Estimates for ideal, clean interfaces

ML-estimated r²SCAN+rVV10 run on Ti₆Ge₅ (011)/Pd₂Si (101̄0) finished: W_sep = 3.46 J m-2
ML-estimated r²SCAN+rVV10 run on ScNi₂ (111)/FeSe₂ (101) (remark: this method failed a lab check: work of separation) finished: W_sep = 2.61 J m-2
ML-estimated r²SCAN+rVV10 run on AuZn (111)/SrSn (010) finished: W_sep = 1.61 J m-2
ML-estimated r²SCAN+rVV10 run on InGaAs₂ (100) [zincblende (110)]/LiI (100) finished: W_sep = 0.25 J m-2
ML-estimated r²SCAN+rVV10 run on hexagonal BN (0001)/CsS (011) finished: W_sep = 0.25 J m-2
ML-estimated r²SCAN+rVV10 run on I41/amd Mo2N(101) on Pmmn Ag3Sn(021) finished: W_sep = 3.23 J m-2
ML-estimated r²SCAN+rVV10 run on NaH (100)/SrZnF₄ (001) finished: W_sep = 0.48 J m-2
ML-estimated r²SCAN+rVV10 run on MgCl₂ (0001)/AgAlTe₂ (103) finished: W_sep = 0.15 J m-2
ML-estimated r²SCAN+rVV10 run on NbAs (103)/ScAl₃ (110) finished: W_sep = 2.19 J m-2
ML-estimated r²SCAN+rVV10 run on Ca₃WO₆ (010)/LaGaO₃ (100) finished: W_sep = 2.67 J m-2
ML-estimated r²SCAN+rVV10 run on P-31m SrSb2O6(11-20) on R3m InSe(0001) finished: W_sep = 0.31 J m-2
ML-estimated r²SCAN+rVV10 run on Ge (100)/BaSrTi₂O₆ (110) [perovskite (100)] finished: W_sep = 1 J m-2
ML-estimated r²SCAN+rVV10 run on YN (100)/PbSe (100) finished: W_sep = 0.65 J m-2
ML-estimated r²SCAN+rVV10 run on Ni₂In₃ (0001)/PbF₂ (111) (remark: this method failed a lab check: work of separation) finished: W_sep = 0.64 J m-2
ML-estimated r²SCAN+rVV10 run on TaRu (110)/GaAs (110) (remark: this method failed a lab check: work of separation) finished: W_sep = 2.6 J m-2
ML-estimated r²SCAN+rVV10 run on HfRu (100)/HfO₂ (010) [Pbca] (remark: this method failed a lab check: work of separation) finished: W_sep = 3.24 J m-2
ML-estimated r²SCAN+rVV10 run on Mo₃B₂ (110)/Nb (110) finished: W_sep = 5.41 J m-2
ML-estimated r²SCAN+rVV10 run on CaAg (001)/monoclinic MoO₂ (100) finished: W_sep = 1.76 J m-2
ML-estimated r²SCAN+rVV10 run on HfIr₃ (111)/Al₅C₃N (0001) (remark: this method failed a lab check: work of separation) finished: W_sep = 2.39 J m-2
ML-estimated r²SCAN+rVV10 run on Mo₂N (001)/ScPt (110) finished: W_sep = 2.86 J m-2
ML-estimated r²SCAN+rVV10 run on TiC (100)/Ni₃Sn₄ (001) finished: W_sep = 1.7 J m-2
ML-estimated r²SCAN+rVV10 run on Nb₂B₃ (111)/1T'-MoTe₂ (001) finished: W_sep = 1.06 J m-2
ML-estimated r²SCAN+rVV10 run on CuAl₂ (211)/Ca₂PI (101̄4) (remark: this method failed a lab check: work of separation) finished: W_sep = 1.03 J m-2
ML-estimated r²SCAN+rVV10 run on Pd₂Si (101̄0)/MgGeN₂ (100) (remark: this method failed a lab check: work of separation) finished: W_sep = 2.43 J m-2
ML-estimated r²SCAN+rVV10 run on BaAgP (101̄0)/BaGeO₃ (001) finished: W_sep = 0.57 J m-2
ML-estimated r²SCAN+rVV10 run on HfW₂ (110)/TaIr₃ (100) finished: W_sep = 5.59 J m-2
ML-estimated r²SCAN+rVV10 run on Fm-3m Pt(111) on Pm-3m CsPbF3(100) (remark: this method failed a lab check: work of separation) finished: W_sep = 0.74 J m-2
ML-estimated r²SCAN+rVV10 run on AlN (0001)A/TiS₂ (0001) finished: W_sep = 1.46 J m-2
ML-estimated r²SCAN+rVV10 run on Fm-3m Li2O(111) on Fddd RuGa2(001) finished: W_sep = 0.74 J m-2
ML-estimated r²SCAN+rVV10 run on I4/mmm Pt2Si(100) on Pm-3m YPd3(111) finished: W_sep = 3.14 J m-2
ML-estimated r²SCAN+rVV10 run on V₃B₂ (100)/Cu₃Sn (100) finished: W_sep = 3.15 J m-2
ML-estimated r²SCAN+rVV10 run on Au (111)/Nb₅Se₄ (110) finished: W_sep = 1.38 J m-2